TiCu2O4 (space group C2/m, No. 12); ML-r2SCAN+U; predicted bandgap energy 1.4 eV
Rh(110)/monolayer phosphorene junction; ML-r2SCAN+rVV10; Wad (unrelaxed) 5.0 J/m^2
MgI2(0001)/LuPd(111) stack; ML-r2SCAN+rVV10 (remark: this method failed a lab check); interfacial work of separation 0.6 J/m^2
LaOI homobilayer; ML-r2SCAN+rVV10 (remark: this method failed a lab check); work of adhesion 0.26 J/m^2
In0.875Ga0.125Sb/In0.9375Ga0.0625Sb on InSb(001); ML-HSE06 + spin-orbit coupling (remark: this method failed a lab check); barrier height for electrons going from In0.875Ga0.125Sb to In0.9375Ga0.0625Sb 0.0 eV
V2NiSe5 (space group Cmcm, No. 63); ML-HSE06; predicted bandgap energy 0.0 eV
BaCu2P4 (space group Fddd), (010) surface; ML-RPBE; energy of hydrogen adsorption with the revised Perdew–Burke–Ernzerhof (RPBE) functional -0.2 eV
Bi4B2SbO5F11 (space group C2, No. 5); ML-r2SCAN+rVV10; effective hole mass 4 m0